Approximate values: calculated results with some random noise added.

Result for a-Ti0.50Si0.50/Si contact sample #7 with Si-site S in the film (site #3, neighbors 7 × Ti, 1 × Si), approximate r²SCAN (VASP, relaxed) level, impurity segregation energy from the bulk: about -2.43 eV.
At the approximate HSE06 + SOC level, the impurity segregation energy from the bulk for Si0.5Ge0.5 contacted by amorphous Ti0.50(Si,Ge)0.50 with gallium substituted for germanium at site 17 of the film (adjacent to 5 Ti, 1 Ge and 3 Si, wide sample 3) is about -0.62 eV.
[approximate r²SCAN (VASP, relaxed)] The impurity segregation energy from the bulk for S for Si in plane 4 (site 6, with 4 Si as neighbours) at a contact of amorphous Ti0.50Si0.50 on Si, wide sample 8 is -1.45 eV.
When Sn for Si in plane 2 (site 1, with 4 Si as neighbours) at a contact of amorphous Mo0.33Si0.67 on Si, sample 2 is treated with approximate r²SCAN (Ansatz, on VASP's structure), the impurity segregation energy from the bulk is about 0.00 eV.
Approximate r²SCAN (Ansatz, unrelaxed) predicts the impurity segregation energy from the bulk for B for Si in plane 3 (site 1, with 4 Si as neighbours) at a contact of amorphous Ti0.33Si0.67 on Si, sample 3 to be -0.40 eV.
Density functional theory with approximate HSE06 + SOC puts the impurity segregation energy from the bulk for a substitutional indium dopant at the amorphous-Ti0.50Si0.50-on-Si contact (wide sample 4, atomic layer 1, Si site 5, neighbouring atoms: 3 Ti and 2 Si) at about -2.70 eV.
Within the approximate HSE06 + SOC approximation, the impurity segregation energy from the bulk for the antimony dopant replacing germanium at site 3 of atomic plane 4 (coordinated by 1 Ge and 3 Si) at the interface between Si0.5Ge0.5 and amorphous Ti0.50(Si,Ge)0.50, sample 2 takes the value about -0.3 eV.
Turning to a-Ni0.50Si0.50/Si (contact sample 4, dopant: B_Si, plane 4, site 1, NN: 4 Si), the approximate HSE06 + SOC impurity segregation energy from the bulk amounts to about -0.26 eV.
The value we adopt for the approximate HSE06 + SOC impurity segregation energy from the bulk of a-Ni0.50Si0.50/Si (contact sample 4, dopant: As_Si, plane 2, site 3, NN: 4 Si) is about -0.85 eV.
